Estimates, from a fitted model

For each compound: ML-estimated band gap [eV]; ML-estimated average volume per atom [Å³]; ML-estimated melting point [K]
CuH$_{3}$C$_{2}$TeP$_{3}$Cl$_{2}$ (P2$_{1}$/c, monoclinic): 1.8 17.9 532
Al$_{1.8}$Cr$_{0.2}$O$_{3}$: 5.1 9.3 2212
BaTi0.99Fe0.01O3: 3.2 12.8 1885
Ag0.97Tl0.03SbSe2: 0.74 25 874
magnesium germanium arsenide: 1.5 24 1056
Al$_{0.8}$In$_{0.2}$P: 2.4 21 1943
Cu2GeO3.2S0.8: 2.1 13.1 1064
HgTaO3: 2.9 14.5 1386
BaB3PdS3F7: 2.8 16.8 733
LiYb0.5Ce0.5Se2: 2.0 24 1567
Ba$_{1.3}$Sr$_{0.7}$Si: 0.80 36 1309
InSb$_{2}$S$_{4}$I: 1.8 26 884
InCuTlSe$_{3}$ (P2$_{1}$/c, monoclinic): 1.1 26 891
Nd$_{0.08}$Gd$_{0.92}$AlO$_{3}$: 7.0 10.5 2237
LaSr$_{2}$H$_{7}$Zn: 2.7 13.8 1129
Cu$_{2}$GeSe$_{1.4}$S$_{1.6}$: 1.3 20 996
Cs$_{3.88}$Pb$_{0.12}$HgHS$_{4}$O$_{0.5}$: 1.9 32 753
Zn$_{0.86}$Cd$_{0.14}$S: 3.3 21 1705
Mg$_{1.95}$Fe$_{0.05}$V$_{2}$O$_{7}$: 2.5 12.1 1341
InBeCuSe$_{3}$: 1.9 22 1308
Cu$_{2}$ZnSn$_{0.8}$Ge$_{0.2}$O$_{4}$: 1.8 12.6 1382
NaF$_{2}$: 3.4 12.5 569
KYb$_{3}$As$_{2}$SO$_{9}$: 2.8 14.7 1444
LaTeBr: 1.9 32 1467